Estimates, from a fitted model

Columns: ML-estimated bandgap [eV]; ML-estimated bulk modulus [GPa]
Hf₀.₀₁Zr₀.₉₉O₂ [#137] = 5.52 180
KSb₄.₂₅As₀.₇₅S₈ = 1.70 24
CaSn(SiO₃)₃ = 6.15 130
Dy2MgIn2S7 = 2.36 71
GeSe₆Pt₂ = 1.04 44
Nd₃PtSe₆Cl = 1.29 68
Li0.17Zn0.83Si1.1Ga0.9N3 = 4.24 190
WSe₀.₈S₁.₂ [#194] = 1.87 56
Li0.05TaCu0.95S3 = 1.13 45
CsErSnS₄ = 2.64 27
Sr4Ga2Ge15P6 = 0.87 57
RuSe0.98S0.98 [Pa-3] = 1.14 170
Na₃SiZr₂S₁₁ = 2.49 31
Cs₅Zr₃Cr₁₀Ag₃S₂₅ = 1.13 57
Na₆Mn₀.₄Co₀.₆Se₄ = 2.02 30
PtSr2O4 = 1.85 130
In0.25Ga0.75AgS2 = 2.44 61
La₀.₄₆Er₀.₅₄H₃ = 2.23 74
ordered K₁.₅Li₀.₅MoO₄ = 4.55 29
In₀.₈₇Ga₀.₁₃As = 0.49 60
YTmSeO₂ = 3.43 110
Pb₂CoMo₀.₉₅W₀.₀₅O₆ [#87] = 1.85 90
K₂Sb₈S₃ = 1.29 22
CNO2 = 5.35 6.7